1. Th2NiP10 (Pbam): ML-DFT (r2SCAN) interband part of Im ε(ω) at a photon energy of 1 eV 17
2. InSn3As (Pmn21): ML-r²SCAN+rVV10 interband part of Im ε(ω) at a photon energy of 1 eV 13
3. WCo₃Al₂ (No. 123): ML-DFT (r2SCAN) interband part of Im ε(ω) at a photon energy of 1 eV 29
4. La₆Ru₂Sn (No. 12): ML-DFT (r2SCAN) interband part of Im ε(ω) at a photon energy of 1 eV 35
5. Ca₆PdCu (No. 148): ML-DFT (r2SCAN) interband part of Im ε(ω) at a photon energy of 1 eV 28
6. PdCu₅Al₂ (No. 55): ML-DFT (r2SCAN) interband part of Im ε(ω) at a photon energy of 1 eV 14
7. BaCaIrSn (No. 38): ML-DFT (r2SCAN) interband part of Im ε(ω) at a photon energy of 1 eV 18
8. MgZn₁₀SnOs₂Pd₆ (No. 65): ML-DFT (r2SCAN) interband part of Im ε(ω) at a photon energy of 1 eV 37
9. NbZnSn (F-43m): ML-DFT (r2SCAN) interband part of Im ε(ω) at a photon energy of 1 eV 13
10. MgIr2Ag6 (C2/m): ML-DFT (r2SCAN) interband part of Im ε(ω) at a photon energy of 1 eV 38
11. MnMgSb₄ (No. 14): ML-DFT (r2SCAN) interband part of Im ε(ω) at a photon energy of 1 eV 39
12. CaAu2In (C2/c): ML-DFT (r2SCAN) interband part of Im ε(ω) at a photon energy of 1 eV 50